Estimates from a network trained on simulations for possibly hypothetical materials (not simulated directly)

Within ML-r2SCAN meta-GGA, non-crystalline Sb29Te44Se27 (remark: a learned potential made the glass) is found to have a total dielectric constant (electronic + ionic) of 38.8.
Within ML-r2SCAN meta-GGA, non-crystalline 60.6HfO2–29Al2O3–10.3SiO2 (mol%) (remark: a learned potential made the glass) is found to have a total dielectric constant (electronic + ionic) of 13.0.
Within ML-r2SCAN meta-GGA, amorphous Si70Mg11Sr11Ge8 oxide (remark: a learned potential made the glass) is found to have a total dielectric constant (electronic + ionic) of 5.74.
non-crystalline 65.8ZrO2–25.5Al2O3–8.7Ta2O5 (mol%) was studied in ML-r2SCAN meta-GGA (remark: a learned potential made the glass), where its total dielectric constant (electronic + ionic) equals 17.5.
Within ML-r2SCAN meta-GGA, non-crystalline 38.9B2O3–61.1WO3 (mol%) (remark: a learned potential made the glass) is found to have a total dielectric constant (electronic + ionic) of 7.10.
amorphous Al87Mo13 oxide was studied in ML-r2SCAN meta-GGA (remark: a learned potential made the glass), where its total dielectric constant (electronic + ionic) equals 9.8.
Within ML-r2SCAN meta-GGA, non-crystalline 47.3ZnO–18.3Ga2O3–34.3SnO2 (mol%) (remark: a learned potential made the glass) is found to have a total dielectric constant (electronic + ionic) of 13.6.
Within ML-r2SCAN meta-GGA, non-crystalline Ge33Al15S52 (remark: a learned potential made the glass) is found to have a total dielectric constant (electronic + ionic) of 14.3.
non-crystalline Si0.96B0.04O0.137N1.229 was studied in ML-r2SCAN meta-GGA (remark: a learned potential made the glass), where its total dielectric constant (electronic + ionic) equals 8.1.
Within ML-r2SCAN meta-GGA, non-crystalline 60Al2O3–32WO3–8TeO2 (mol%) (remark: a learned potential made the glass) is found to have a total dielectric constant (electronic + ionic) of 9.2.
amorphous Si59P23B18 oxide was studied in ML-r2SCAN meta-GGA (remark: a learned potential made the glass), where its total dielectric constant (electronic + ionic) equals 3.98.
non-crystalline Ti0.76Te0.24O1.854N0.098 was studied in ML-r2SCAN meta-GGA (remark: a learned potential made the glass), where its total dielectric constant (electronic + ionic) equals 28.1.